Neural-network predictions for possibly hypothetical materials (not simulated directly):

When Zr2Ga on germanium(001) is calculated with ML-r2SCAN with HSE06 band edges (remark: this method failed a lab check), the barrier height ΦBp is 0.20 eV. When the AlSb0.3125As0.6875–Ga0.3125Al0.6875As heterointerface (substrate: InAs(001)) is calculated with ML-HSE06 with spin–orbit coupling, the predicted energy gap of the second layer is 0.93 eV.